Estimates, from a fitted model

Columns: ML-estimated highest phonon frequency [wavenumbers]; ML-estimated incompressibility [GPa]; ML-estimated Knoop hardness [GPa]; ML-estimated Debye temperature θ_D [K]
Ta$_{3}$RbSr$_{2}$O$_{10}$: 891, 100, 7.7, 382
Fe$_{2}$HAsO$_{5}$: 2024, 78, 4.5, 395
CsPF6 (R-3): 845, 11.4, 1.2, 173
BiNaNCl$_{3}$O$_{3}$: 1276, 22.7, 0.47, 192
PtRb$_{2}$Cl$_{4}$: 326, 13.4, 0.72, 148
Ca$_{1.02}$Nd$_{2.98}$Bi$_{3}$: 172, 53, 2.4, 183
MgH$_{2}$SeO$_{5}$ (C2/c, No. 15): 2581, 47.7, 3.5, 436
TiRb$_{2}$I$_{6}$: 225, 11.9, 0.76, 109
SnAgAlS$_{4}$: 446, 37.2, 2.9, 245
LaB$_{7}$Se$_{2}$O$_{10}$: 1713, 42.0, 7.5, 352
Tl$_{3}$ScTbNa$_{9}$O$_{9}$: 528, 54, 2.5, 312
NaAgB2: 1198, 59, 4.9, 381
Cr$_{3}$Dy$_{4}$As$_{3}$S$_{18}$: 428, 51, 2.8, 282
Sb$_{7}$Te$_{10}$: 165, 36.0, 0.8, 161
K4CdSb2: 235, 14.1, 0.9, 148
In$_{0.6}$Ga$_{0.4}$N: 677, 151, 10, 459
CoZnAl$_{4}$Se$_{8}$: 396, 48.6, 3.4, 271
Co2SrS4: 416, 57, 3.4, 307
BaReH$_{8.9}$F$_{0.1}$: 2063, 24.0, 1.6, 271
Sm$_{0.75}$La$_{0.25}$CoO$_{2.992}$: 678, 179, 13, 487
Ni$_{15}$TiS$_{24}$: 407, 90, 4.9, 393
Ho2RuBr9: 257, 14.0, 1.2, 133
MgZr4(AsO4)6: 1014, 85, 6.7, 447
GeS$_{1.7}$O$_{0.3}$ (Ibam, No. 72): 713, 20.7, 2.7, 247